Properties predicted by machine learning for known or invented materials (not first-principles results)

Ti2CCl2–single-layer tungsten disulfide interface / ML-r2SCAN+rVV10 / unrelaxed work of adhesion 0.3 J m-2
arsenic(01-12)–single-layer palladium diselenide interface / ML-r2SCAN+rVV10 / unrelaxed work of adhesion 0.3 J m-2
monolayer InSe on V(110) / ML-r2SCAN+rVV10 / unrelaxed work of adhesion 4.7 J m-2
zirconium carbide (100)–single-layer WSi2N4 interface / ML-r2SCAN+rVV10 / unrelaxed work of adhesion 0.4 J m-2
lead(111)–single-layer α-In2Se3 (octahedral indium down) interface / ML-r2SCAN+rVV10 / unrelaxed work of adhesion 0.5 J m-2
monolayer MoTe2 on IrTe2 / ML-r2SCAN+rVV10 / unrelaxed work of adhesion 0.4 J m-2
tungsten disilicide (110)–single-layer tin diselenide interface / ML-r2SCAN+rVV10 / unrelaxed work of adhesion 2.6 J m-2
monolayer GaSe on CoSi2(111) / ML-r2SCAN+rVV10 / unrelaxed work of adhesion 0.3 J m-2
monolayer WSi2N4 on ZrSiSe / ML-r2SCAN+rVV10 / unrelaxed work of adhesion 0.3 J m-2
zirconium silicon sulfide–single-layer tin disulfide interface / ML-r2SCAN+rVV10 / unrelaxed work of adhesion 0.2 J m-2
monolayer ZrS3 on Cu(110) / ML-r2SCAN+rVV10 / unrelaxed work of adhesion 2.0 J m-2
aluminum(110)–single-layer bismuth oxybromide interface / ML-r2SCAN+rVV10 / unrelaxed work of adhesion 0.3 J m-2
palladium(100)–single-layer titanium trisulfide interface / ML-r2SCAN+rVV10 / unrelaxed work of adhesion 1.9 J m-2
monolayer Bi2Se3 on HfSiS / ML-r2SCAN+rVV10 / unrelaxed work of adhesion 0.3 J m-2
monolayer WSSe (S side down) on Cu(111) / ML-r2SCAN+rVV10 / unrelaxed work of adhesion 0.8 J m-2
niobium carbide (100)–single-layer zirconium disulfide interface / ML-r2SCAN+rVV10 / unrelaxed work of adhesion 1.1 J m-2
niobium nitride (100)–single-layer bismuth oxyiodide interface / ML-r2SCAN+rVV10 / unrelaxed work of adhesion 0.7 J m-2
silver(100)–single-layer tungsten disulfide interface / ML-r2SCAN+rVV10 / unrelaxed work of adhesion 0.7 J m-2
titanium ditelluride–single-layer bismuth selenide interface / ML-r2SCAN+rVV10 / unrelaxed work of adhesion 0.3 J m-2
platinum ditelluride–single-layer tin selenide interface / ML-r2SCAN+rVV10 / unrelaxed work of adhesion 0.4 J m-2
arsenic(0001)–single-layer platinum disulfide interface / ML-r2SCAN+rVV10 / unrelaxed work of adhesion 0.3 J m-2
ruthenium(0001)–single-layer phosphorene interface / ML-r2SCAN+rVV10 / unrelaxed work of adhesion 3.8 J m-2
purple plague (111)–single-layer molybdenum disulfide interface / ML-r2SCAN+rVV10 / unrelaxed work of adhesion 0.7 J m-2
cobalt disilicide (111)–single-layer germanium monosulfide interface / ML-r2SCAN+rVV10 / unrelaxed work of adhesion 1.2 J m-2
Cu3Au(111)–single-layer germanium monosulfide interface / ML-r2SCAN+rVV10 / unrelaxed work of adhesion 1.0 J m-2
palladium ditelluride–single-layer phosphorene interface / ML-r2SCAN+rVV10 / unrelaxed work of adhesion 0.3 J m-2
monolayer Bi2Se3 on CuZn(110) / ML-r2SCAN+rVV10 / unrelaxed work of adhesion 1.0 J m-2
monolayer SnS on Zn(10-10) / ML-r2SCAN+rVV10 / unrelaxed work of adhesion 0.5 J m-2
Cu3Au(111)–single-layer h-BN interface / ML-r2SCAN+rVV10 / unrelaxed work of adhesion 0.4 J m-2
molybdenum(110)–single-layer arsenene interface / ML-r2SCAN+rVV10 / unrelaxed work of adhesion 2.1 J m-2
rhodium ditelluride–single-layer platinum diselenide interface / ML-r2SCAN+rVV10 / unrelaxed work of adhesion 0.4 J m-2
indium(001)–single-layer hafnium disulfide interface / ML-r2SCAN+rVV10 / unrelaxed work of adhesion 0.5 J m-2